Estimated by a model fitted to DFT

According to surrogate HSE06, the beryllium–strontium complex (Be_Al–Sr_Al) in AlAs (remark: shallow levels aren't counted) has a transition level above valence band (0/-1) of 0.58 eV.